* Ca4S3Ir (001) in #25: an ML model of the study of adsorption in HSE06 (starting from r2SCAN's structures) HSE06 adsorption energy of CH3 0.67 eV
* ordered Zr0.2Ti0.8N (11-20) in #166: ML-RPBE adsorption energy of atomic oxygen at the GGA-RPBE level -1.46 eV